At the ML-r2SCAN+rVV10 level, glassy Ta–Si–Ge–O (13.4 at.% Ta, 12.4 at.% Si, 5.3 at.% Ge and 68.9 at.% O) (remark: a learned potential made the glass) shows a mass per unit volume of 4.82 g/cm^3. At the ML-r2SCAN+rVV10 level, glassy Sn–Mg–Al–O (19.1 at.% Sn, 14 at.% Mg, 5.8 at.% Al and 61 at.% O) (remark: a learned potential made the glass) shows a mass per unit volume of 5.20 g/cm^3. At the ML-r2SCAN+rVV10 level, glassy GeSbSeS (atomic ratio Ge:Sb:Se:S = 55:20:21:4) (remark: a learned potential made the glass) shows a mass per unit volume of 5.19 g/cm^3. At the ML-r2SCAN+rVV10 level, glassy Zr–Lu–Y–La–O (23.3 at.% Zr, 6 at.% Lu, 3.2 at.% Y, 2.8 at.% La and 64.7 at.% O) (remark: a learned potential made the glass) shows a mass per unit volume of 6.15 g/cm^3. At the ML-r2SCAN meta-GGA level, non-crystalline Cu3Si (remark: a learned potential made the glass) shows a mass per unit volume of 7.48 g/cm^3. According to ML-r2SCAN meta-GGA, non-crystalline TaSiB (atomic ratio Ta:Si:B = 69:4:27) (remark: a learned potential made the glass) has a mass per unit volume of 14.55 g/cm^3. According to ML-r2SCAN+rVV10, amorphous Ti72Ta15Fe13 oxide (remark: a learned potential made the glass) has a mass per unit volume of 4.86 g/cm^3. According to ML-r2SCAN+rVV10, glassy Ta–Si–La–O (23.4 at.% Ta, 3.6 at.% Si, 3 at.% La and 70.1 at.% O) (remark: a learned potential made the glass) has a mass per unit volume of 6.84 g/cm^3. At the ML-r2SCAN+rVV10 level, amorphous In69Mg31 oxide (remark: a learned potential made the glass) shows a mass per unit volume of 5.99 g/cm^3. According to ML-r2SCAN+rVV10, glassy InSe (atomic ratio In:Se = 36:64) (remark: a learned potential made the glass) has a mass per unit volume of 5.46 g/cm^3. At the ML-r2SCAN+rVV10 level, glassy Sc–Lu–O (34 at.% Sc, 6 at.% Lu and 60 at.% O) (remark: a learned potential made the glass) shows a mass per unit volume of 4.76 g/cm^3. At the ML-r2SCAN+rVV10 level, glassy K–Si–P–O (28 at.% K, 14.5 at.% Si, 4.2 at.% P and 53.4 at.% O) (remark: a learned potential made the glass) shows a mass per unit volume of 2.60 g/cm^3. At the ML-r2SCAN meta-GGA level, glassy WSi (atomic ratio W:Si = 59:41) (remark: a learned potential made the glass) shows a mass per unit volume of 13.47 g/cm^3. At the ML-r2SCAN+rVV10 level, glassy In–Zn–Sn–W–O (14.7 at.% In, 14.3 at.% Zn, 7.9 at.% Sn, 2.8 at.% W and 60.4 at.% O) (remark: a learned potential made the glass) shows a mass per unit volume of 6.56 g/cm^3. At the ML-r2SCAN+rVV10 level, glassy TiAsSbSe (atomic ratio Ti:As:Sb:Se = 6:23:34:37) (remark: a learned potential made the glass) shows a mass per unit volume of 5.21 g/cm^3. According to ML-r2SCAN+rVV10, glassy Y–In–Ta–O (16.8 at.% Y, 11.4 at.% In, 8.4 at.% Ta and 63.4 at.% O) (remark: a learned potential made the glass) has a mass per unit volume of 6.56 g/cm^3. According to ML-r2SCAN+rVV10, glassy Si–Ba–Al–Te–O (22.2 at.% Si, 8.9 at.% Ba, 4.1 at.% Al, 1.8 at.% Te and 63 at.% O) (remark: a learned potential made the glass) has a mass per unit volume of 3.45 g/cm^3. According to ML-r2SCAN+rVV10, glassy Si–Pb–La–O–N (26.3 at.% Si, 8.1 at.% Pb, 6.1 at.% La, 38.7 at.% O and 20.8 at.% N) (remark: a learned potential made the glass) has a mass per unit volume of 4.63 g/cm^3. According to ML-r2SCAN+rVV10, glassy Al–Hf–O–N (24.4 at.% Al, 17 at.% Hf, 34.6 at.% O and 24 at.% N) (remark: a learned potential made the glass) has a mass per unit volume of 6.44 g/cm^3. At the ML-r2SCAN+rVV10 level, glassy GeAsTeSe (atomic ratio Ge:As:Te:Se = 26:9:25:40) (remark: a learned potential made the glass) shows a mass per unit volume of 4.69 g/cm^3. At the ML-r2SCAN+rVV10 level, glassy Al–Hf–La–O (23 at.% Al, 8.1 at.% Hf, 7.3 at.% La and 61.6 at.% O) (remark: a learned potential made the glass) shows a mass per unit volume of 5.40 g/cm^3. At the ML-r2SCAN meta-GGA level, non-crystalline FeCoNb (atomic ratio Fe:Co:Nb = 42:39:19) (remark: a learned potential made the glass) shows a mass per unit volume of 8.39 g/cm^3. According to ML-r2SCAN+rVV10, glassy Hf–Ti–La–O (23.5 at.% Hf, 6.5 at.% Ti, 4.1 at.% La and 66 at.% O) (remark: a learned potential made the glass) has a mass per unit volume of 8.09 g/cm^3. According to ML-r2SCAN+rVV10, glassy Al–Sc–O–N (40.5 at.% Al, 5 at.% Sc, 27.3 at.% O and 27.3 at.% N) (remark: a learned potential made the glass) has a mass per unit volume of 3.16 g/cm^3. According to ML-r2SCAN+rVV10, glassy Zn–Mg–Zr–In–O (22.5 at.% Zn, 12.8 at.% Mg, 6 at.% Zr, 4.6 at.% In and 54.1 at.% O) (remark: a learned potential made the glass) has a mass per unit volume of 5.06 g/cm^3. At the ML-r2SCAN+rVV10 level, glassy GeTeSe (atomic ratio Ge:Te:Se = 12:71:17) (remark: a learned potential made the glass) shows a mass per unit volume of 5.34 g/cm^3. According to ML-r2SCAN+rVV10, amorphous Ge63Se16Al21 (remark: a learned potential made the glass) has a mass per unit volume of 4.67 g/cm^3. At the ML-r2SCAN+rVV10 level, glassy Hf–Si–O–N (19.6 at.% Hf, 18 at.% Si, 36.8 at.% O and 25.6 at.% N) (remark: a learned potential made the glass) shows a mass per unit volume of 6.65 g/cm^3. According to ML-r2SCAN+rVV10, amorphous B78Si22 oxynitride with 30% N (remark: a learned potential made the glass) has a mass per unit volume of 2.05 g/cm^3. At the ML-r2SCAN+rVV10 level, amorphous C62Sc38 oxide (remark: a learned potential made the glass) shows a mass per unit volume of 3.24 g/cm^3. According to ML-r2SCAN meta-GGA, non-crystalline FeBP (atomic ratio Fe:B:P = 63:17:20) (remark: a learned potential made the glass) has a mass per unit volume of 6.70 g/cm^3. At the ML-r2SCAN meta-GGA level, non-crystalline NiTaSi (atomic ratio Ni:Ta:Si = 78:4:18) (remark: a learned potential made the glass) shows a mass per unit volume of 8.78 g/cm^3.